These calculated values have been blurred a little, so none is exact.

The segregation energy per defect for the O-doped Σ3(112) Mo grain boundary (2-fold supercell, one O in interstice 2, one substituting for Mo at the compact site), according to approximate r²SCAN, is -1.61 eV.
Based on approximate r2SCAN+rVV10 with HSE06 band edges, the conduction offset (film less substrate) for a film of cubic magnesium aluminate (111) on monoclinic AlGa₃N₄(010) [wurtzite (11-20)] is estimated at 2.46 eV.
We report the approximate r²SCAN segregation energy at the deepest site for Ti dissolved in Co at 650 K as about -0.87 eV.
Within approximate r2SCAN+rVV10 with HSE06 band edges, the hole barrier from the lower sheet into the upper for boron nitride/WSTe bilayer (remark: this method failed a lab check: barrier for holes) comes to about 1.97 eV.
If approximate r²SCAN is used for C substituting for As or P at the In₀.₅Al₀.₅As/InP(001) interface (impurity sheet density 1.43×10¹⁴ cm⁻²), the resulting segregation energy (from the interior of InP) is about -0.30 eV.
The approximate r²SCAN conduction band offset (In0.25Ga0.75As less GaAs) for the In₀.₂₅Ga₀.₇₅As/GaAs(001) heterojunction is -0.43 eV.
The approximate PBE0 transition level above valence band (+7/+5) for a defect pair of titanium at the aluminum position and carbon at the oxygen position in α-Al₂O₃ (R3̄c) (remark: C_O–Ti_Al(+7) may not be converged; C_O–Ti_Al(+5) may not be converged; the host may rearrange around C_O–Ti_Al(+7)) is about 1.4 eV.
With approximate HSE, the binding energy (positive if they attract) (between neutral defects) for a defect pair of niobium at the tin position and aluminum at the tin position in rutile SnO₂ is about 2.45 eV.
Using approximate r²SCAN, we find that the activation energy of diffusion for migration of the Au_Ti–V_Ti pair in hcp Ti is 2.99 eV.
The approximate HSE prediction for the migration barrier (within the (0 0 1) plane) of palladium hopping between interstitial positions in AlN (net charge 0) is 1.5 eV.
In this work, the metastable transition level above valence band (+4/+3) for N on O's site next to Si on Ge's site in rutile GeO2 (P42/mnm) (remark: N_O–Si_Ge(+4) has rearranged away from the named sites) at the approximate HSE level is about 1.34 eV.
Turning to a defect pair of a vacancy on the oxygen sublattice and a silicon-on-hafnium antisite defect in HfSiO₄ (I4₁/amd), the approximate PBE0 transition level above valence band (+2/0) amounts to about 4.25 eV.
If you need the hole barrier from the lower sheet into the upper for molybdenum sulfide selenide/bismuth tellurochloride bilayer (remark: this method failed a lab check: barrier for holes), approximate r2SCAN+rVV10 with HSE06 band edges gives -1.15 eV.
Within approximate r2SCAN+rVV10 with HSE06 band edges, the hole barrier for a nickel ditelluride contact to single-layer tin monosulfide (remark: this method failed a lab check: a barrier's change between two contacts, against spectra) comes to 1.2 eV.
